Properties predicted by machine learning:

[ML-r2SCAN] Co3RhIr12 (P4/mmm): average linear thermal expansivity at T = 300 K = 7.7 ppm/°C
[ML-r2SCAN, quasi-harmonic to first order] Ba3ScRuAsO4 (P4/nmm): mean linear thermal expansion coefficient at 300 K from r2SCAN = 11.0 ppm/°C
[ML-r2SCAN+rVV10, quasi-harmonic to first order] FeNiGa2 (P4/mmm): mean linear thermal expansion coefficient at 300 K from r2SCAN = 13.6 ppm/°C
[ML-r2SCAN] pyrochlore bismuth iridate: average linear thermal expansivity at T = 300 K = 7.9 ppm/°C
[ML-r2SCAN] In1 Si1 Sr4 (C2/c, #15): average linear thermal expansivity at T = 300 K = 17.3 ppm/°C
[ML-r2SCAN, quasi-harmonic to first order] Al2 Ni1 Os3 (R-3m, #166): mean linear thermal expansion coefficient at 300 K from r2SCAN = 6.9 ppm/°C
[ML-r2SCAN, quasi-harmonic to first order] C1 F1 Mo1 (P4/nmm, #129): mean linear thermal expansion coefficient at 300 K from r2SCAN = 11.7 ppm/°C
[ML-r2SCAN] Li2NbTe12As8 (P3m1): average linear thermal expansivity at T = 300 K = 19.9 ppm/°C
[ML-r2SCAN, quasi-harmonic to first order] Fe1 Ru1 Si1 V1 (I-4m2, #119): mean linear thermal expansion coefficient at 300 K from r2SCAN = 8.2 ppm/°C
[ML-r2SCAN, quasi-harmonic to first order] Bi6 Cr1 O12 (C2, #5): mean linear thermal expansion coefficient at 300 K from r2SCAN = 13.2 ppm/°C
[ML-r2SCAN] Sc1 Te2 V1 (P4/mmm, #123): average linear thermal expansivity at T = 300 K = 13.8 ppm/°C
[ML-r2SCAN, quasi-harmonic to first order] Ca1 Mn2 O4 (I4_1/amd, #141): mean linear thermal expansion coefficient at 300 K from r2SCAN = 7.8 ppm/°C
[ML-r2SCAN] As1 C6 Sc1 (P6_3mc, #186): average linear thermal expansivity at T = 300 K = 11.8 ppm/°C
[ML-r2SCAN, quasi-harmonic to first order] tungsten diboride (WB2) (I4/mmm, #139): mean linear thermal expansion coefficient at 300 K from r2SCAN = 5.2 ppm/°C
[ML-r2SCAN+rVV10] Cu5 Se3 (P-3m1, #164): average linear thermal expansivity at T = 300 K = 19.0 ppm/°C
[ML-r2SCAN, quasi-harmonic to first order] ScHfN2 (P63/mmc): mean linear thermal expansion coefficient at 300 K from r2SCAN = 6.8 ppm/°C
[ML-r2SCAN, quasi-harmonic to first order] As1 Ni2 (Cmc2_1, #36): mean linear thermal expansion coefficient at 300 K from r2SCAN = 12.5 ppm/°C
[ML-r2SCAN+rVV10, quasi-harmonic to first order] Bi2 La14 S14 Tm3 (I2_12_12_1, #24): mean linear thermal expansion coefficient at 300 K from r2SCAN = 10.3 ppm/°C
[ML-r2SCAN, quasi-harmonic to first order] Cd3 Mg3 Si1 Zn2 (Imm2, #44): mean linear thermal expansion coefficient at 300 K from r2SCAN = 21.3 ppm/°C
[ML-r2SCAN] oP10-chromium tetraboride: average linear thermal expansivity at T = 300 K = 5.0 ppm/°C
[ML-r2SCAN, quasi-harmonic to first order] Ca6 Ge8 O24 Sb1 (C2, #5): mean linear thermal expansion coefficient at 300 K from r2SCAN = 8.6 ppm/°C
[ML-r2SCAN+rVV10, quasi-harmonic to first order] Ge1 Pd1 Sc1 (Cmcm, #63): mean linear thermal expansion coefficient at 300 K from r2SCAN = 12.0 ppm/°C
[ML-r2SCAN] Pt1 Sc1 Si1 (Pnma, #62): average linear thermal expansivity at T = 300 K = 9.3 ppm/°C
[ML-r2SCAN] wurtzite-derived Zn3MoN4: average linear thermal expansivity at T = 300 K = 5.7 ppm/°C